Neural-network predictions for real and hypothetical materials (not calculations).

Formula, Symmetry, Method, Highest Γ-point LO phonon wavenumber [cm^-1]
Zn3BiO3Cl3, Pnma, ML-r2SCAN, 682
BaAgScTe3, P21/m, ML-r2SCAN+rVV10, 232
K2Zn3SiAs4, C2, ML-r2SCAN+rVV10, 419
ordered MgSnAs1.5P0.5, C2, ML-r2SCAN, 350
SrCdCoF6, P-1, ML-r2SCAN+U, 475
TlDyS2, R-3m, ML-r2SCAN+rVV10, 296
Cs2WO3S, C2/m, ML-r2SCAN, 932
InAsSeS3, P1, ML-r2SCAN+rVV10, 417